| Crystal | Space group | Method | Result |
|---|---|---|---|
| Ba3Ir2O7 (001) surface | I4/mmm | ML-r²SCAN | adsorption energy of NH3 by r2SCAN -0.61 eV |
| Ir7Pt (111) surface | Fm-3m | ML-RPBE | adsorption energy of C by RPBE 1.70 eV |